Surrogate-model predictions

When cubic Pd<sub>3</sub>Sn (111) on A15 W (110) is calculated with ML-estimated r2SCAN+rVV10, the work of separation is 4.12 J/m².

When CsCl-type VTc (110) on cubic MgAg (100) is calculated with ML-estimated r2SCAN+rVV10, the work of separation is 2.66 J/m².